According to ML-r2SCAN, Mo2CuIn in P3m1 has a density of 9 g/cm³.

According to ML-r2SCAN+rVV10, K2PSeS2 in C2/m has a density of 2.5 g/cm³.